Approximate values from a learned model for materials that may not exist

Task: estimate the ML-r2SCAN+rVV10 with HSE06 band edges result for the AgInSe₂ (110) (I4̄2d)/LaYO₃ (100) (Pnma) interface, lattice match 2.
Answer: valence band offset ΔEv (positive if lower in LaYO₃) 1.68 eV

Task: estimate the ML-r2SCAN+rVV10 with HSE06 band edges result for the ScAlN₂ (010) (Pmc2₁) [wurtzite (10-10)]/SrZrO₃ (100) (Pm3̄m) interface.
Answer: valence band offset ΔEv (positive if lower in SrZrO₃) 1.27 eV

Q: What does ML-r2SCAN+rVV10 with HSE06 band edges give for P4mm BaTiO3(110) on P42/mnm SnO2(110), fit 3?
A: The valence band offset ΔEv (positive if lower in SnO₂) is 0.49 eV.

Task: estimate the ML-r2SCAN+rVV10 with HSE06 band edges result for R-3 CaSnO3(0001) on Cmc21 SrBi2Ta2O9(100), fit 2.
Answer: valence band offset ΔEv (positive if lower in SrBi₂Ta₂O₉) 0.62 eV

Q: What does ML-r2SCAN+rVV10 with HSE06 band edges give for the ZnGa₂O₄ (100) (Fd3̄m)/ZnSe (110) (F4̄3m) interface?
A: The valence band offset ΔEv (positive if lower in ZnSe) is -2.77 eV.

Task: estimate the ML-r2SCAN+rVV10 with HSE06 band edges result for the LiO (0001) (P6₃/mmc)/SnO₂ (100) (P4₂/mnm) interface.
Answer: valence band offset ΔEv (positive if lower in SnO₂) 2.63 eV

Q: What does ML-r2SCAN+rVV10 with HSE06 band edges give for I4/mcm AgAuF4(100) on P4/nmm BiOBr(001)?
A: The valence band offset ΔEv (positive if lower in BiOBr) is 0.45 eV.

Q: What does ML-r2SCAN+rVV10 with HSE06 band edges give for Pca21 ZrO2(110) on Ia-3 Dy2O3(110) (remark: 4f levels left out)?
A: The valence band offset ΔEv (positive if lower in Dy₂O₃) is 0.13 eV.

Q: What does ML-r2SCAN+rVV10 with HSE06 band edges give for the Cu₂CdGeTe₄ (001) (I4̄2m)/Al₂O₃ (100) (C2/m) interface?
A: The valence band offset ΔEv (positive if lower in Al₂O₃) is 3.52 eV.

Q: What does ML-r2SCAN+rVV10 with HSE06 band edges give for Fm-3m Li2O(111) on F-43m ZnTe(111)A, fit 2?
A: The valence band offset ΔEv (positive if lower in ZnTe) is -1.97 eV.

Task: estimate the ML-r2SCAN+rVV10 with HSE06 band edges result for the ZnO (101̄0) (P6₃mc)/RbLuSe₂ (0001) (R3̄m) interface.
Answer: valence band offset ΔEv (positive if lower in RbLuSe₂) -2.57 eV

Task: estimate the ML-r2SCAN+rVV10 with HSE06 band edges result for Pnma YScO3(100) on Imma Zn2SnO4(001) [spinel (100)].
Answer: valence band offset ΔEv (positive if lower in Zn₂SnO₄) -0.52 eV

Task: estimate the ML-r2SCAN+rVV10 with HSE06 band edges result for the Cs₂PbCl₆ (100) (Fm3̄m)/TiO₂ (101) (I4₁/amd) interface.
Answer: valence band offset ΔEv (positive if lower in TiO₂) 0.87 eV

Q: What does ML-r2SCAN+rVV10 with HSE06 band edges give for the Ca₄Sb₂O (001) (I4/mmm)/La₂O₃ (0001) (P3̄m1) interface?
A: The valence band offset ΔEv (positive if lower in La₂O₃) is 3.17 eV.

Task: estimate the ML-r2SCAN+rVV10 with HSE06 band edges result for the Cu₂MgSiS₄ (010) (Pmn2₁)/HfO₂ (111) (Fm3̄m) interface.
Answer: valence band offset ΔEv (positive if lower in HfO₂) 2.35 eV

Q: What does ML-r2SCAN+rVV10 with HSE06 band edges give for the Bi₂GeO₅ (100) (Cmc2₁)/CdAs₂O₆ (101̄0) (P3̄1m) interface, lattice match 3?
A: The valence band offset ΔEv (positive if lower in CdAs₂O₆) is 1.00 eV.